ML-r2SCAN predicts that the HfLa/a-Al2O3 interface, with 2 O/nm² at the interface (remark: a learned potential made the glass) has a work per unit area to separate the interface without relaxation of 3.12 J/m².

ML-r2SCAN gives the crystalline Bi3Cu/a-Al2O3 interface (remark: a learned potential made the glass) a work per unit area to separate the interface without relaxation of 0.23 J/m².